Estimates, from a fitted model

Columns: ML-estimated energy gap [electron volts]; ML-estimated melting point [K]; ML-estimated Debye characteristic temperature [K]; ML-estimated mean atomic volume [Å^3]
KO₇S₂Ta: 4.4, 1000, 282, 14.8
BaCeS₆Si₂: 2.5, 1500, 270, 24
Ba2Eu2MnS5: 1.8, 1800, 250, 27
Hf₀.₈₅Ti₁.₁₅O₄: 3.5, 2200, 533, 11.1
H4BrSb0.99As0.01 (Pm-3m): 3.7, 330, 182, 16.9
cubic Ba₂O₆PrTa (Fm-3m, cubic): 4.3, 2600, 349, 15.9
GdIn₃O₆: 3.3, 2200, 397, 13.5
CsTi₀.₉₂W₁.₀₈O₆: 3.2, 1500, 349, 15.5
NiO₀.₇Cl₀.₃: 2.7, 1700, 378, 12.3
Na₂O₄Rb₂Ti: 4.4, 1200, 306, 17.4
As₂B₃KSe₁₀: 2.1, 720, 173, 25
Bi₂MoO₇Zn: 2.9, 1200, 277, 14.3
Mg₀.₉₇Ga₁.₁₈Au₀.₈O₄: 2.8, 1600, 444, 11.0
orthorhombic AgBaO₃Y (Cmcm, orthorhombic): 3.4, 1700, 308, 17.0
AuBa₂P₃: 0.73, 1500, 252, 26
EuO₄TmY: 2.6, 2200, 384, 14.7
Rb2.55Cs0.45Zr2P5S18 (Cc): 2.7, 1000, 212, 26
GdH₆NO₉S₂: 6.0, 690, 352, 10.2
SnTe₀.₉₂Se₀.₀₈: 0.22, 1000, 198, 31
BaIn₂S₆Si: 3.1, 1300, 245, 24
Ga₀.₇₅Sb₁.₂₅Se₀.₃: 0.60, 900, 230, 29
Nd₀.₆₄Lu₀.₃₆VO₄: 3.5, 2000, 395, 13.9
Cu₂O₄SiZn: 2.5, 1400, 370, 11.4
Sr₀.₀₈Zr₁.₉₂Bi₂O₇: 3.2, 1700, 369, 13.9